Crystal	Functional	Remark	Result
amorphous S₅₇Si₂₂As₂₁	ML-HSE	a learned potential made the glass	estimated bandgap without tail states 3.11 eV
amorphous Sb69Al31 oxynitride with 37% N	ML-HSE	a learned potential made the glass	estimated band gap Eg including band-tail states 2.72 eV
amorphous Si67Be17Sr16 oxide	ML-r²SCAN	a learned potential made the glass	estimated band gap Eg including band-tail states 4.44 eV
amorphous Si₀.₈₇Mg₀.₁₃O₁.₆₅N₀.₁₄	ML-r²SCAN	a learned potential made the glass	estimated band gap Eg including band-tail states 4.11 eV
amorphous MgO-SiO₂-Al₂O₃-TiO₂ (molar ratio 44.4:42.3:5.8:7.4)	ML-r²SCAN	a learned potential made the glass	estimated band gap Eg including band-tail states 3.45 eV
amorphous S19Ge13Si19Te49	ML-r²SCAN+D3	a learned potential made the glass	estimated bandgap without tail states 1.36 eV
amorphous Ta₂O₅-Al₂O₃-Sc₂O₃ (molar ratio 68:28:4)	ML-HSE	a learned potential made the glass	estimated band gap Eg including band-tail states 4.73 eV
amorphous Si17Ge8As6Te69	ML-HSE	a learned potential made the glass	estimated bandgap without tail states 1.48 eV
amorphous As₄₉Se₃₄Ga₁₂Te₅	ML-r²SCAN+D3	a learned potential made the glass	estimated bandgap without tail states 1.41 eV
amorphous Si₀.₅₂Sc₀.₂₇Y₀.₂₁O₁.₂₄N₀.₃₅	ML-HSE	a learned potential made the glass	estimated band gap Eg including band-tail states 4.51 eV
amorphous Se₆₁As₃₁Sb₈	ML-HSE	a learned potential made the glass	estimated bandgap without tail states 2.09 eV
amorphous Sc52Al24Sr16Ti8 oxide	ML-HSE	a learned potential made the glass	estimated band gap Eg including band-tail states 4.83 eV
amorphous Si₀.₈₁Sc₀.₁₉O₁.₂N₀.₄₇	ML-HSE	a learned potential made the glass	estimated band gap Eg including band-tail states 4.39 eV
amorphous SiO₂-Y₂O₃-Ta₂O₅ (molar ratio 82.4:11.2:6.5)	ML-HSE	a learned potential made the glass	estimated band gap Eg including band-tail states 5.45 eV
amorphous O₆₂Te₃₀Ge₈	ML-HSE	a learned potential made the glass	estimated bandgap without tail states 3.09 eV
amorphous SiO₂-Sc₂O₃ (molar ratio 73.4:26.6)	ML-r²SCAN	a learned potential made the glass	estimated band gap Eg including band-tail states 4.30 eV
amorphous SiO₂-Al₂O₃-Y₂O₃ (molar ratio 77.3:11.7:11)	ML-r²SCAN	a learned potential made the glass	estimated band gap Eg including band-tail states 4.71 eV
amorphous Ga40S60	ML-HSE	a learned potential made the glass	estimated bandgap without tail states 3.07 eV
amorphous Te₃₁Se₂₈Ge₂₇Sb₁₄	ML-r²SCAN+D3	a learned potential made the glass	estimated bandgap without tail states 1.19 eV
amorphous Ge18Sb8Si74	ML-HSE	a learned potential made the glass	estimated bandgap without tail states 1.87 eV
amorphous Y39Al32Si29 oxide	ML-HSE	a learned potential made the glass	estimated band gap Eg including band-tail states 5.54 eV
amorphous Al₂O₃-SiO₂-SrO (molar ratio 25:38.7:36.2)	ML-HSE	a learned potential made the glass	estimated band gap Eg including band-tail states 5.28 eV
amorphous Sr₀.₅₂Si₀.₃₁Mg₀.₁₇O₀.₈₃N₀.₃₂	ML-r²SCAN	a learned potential made the glass	estimated band gap Eg including band-tail states 2.38 eV
amorphous Al₂O₃-SrO (molar ratio 40.8:59.2)	ML-HSE	a learned potential made the glass	estimated band gap Eg including band-tail states 4.75 eV